Output of a DFT surrogate for materials that may not exist (not simulated directly):

We ran ML-r2SCAN+rVV10 on amorphous Ta44Al34Hf22 oxide (remark: a learned potential made the glass) and found that its density is 6.96 g/cc. When amorphous 83.7ZrO₂-16.3La₂O₃ (mol%) is calculated with ML-r2SCAN+rVV10 (remark: a learned potential made the glass), the density is 5.72 g/cc.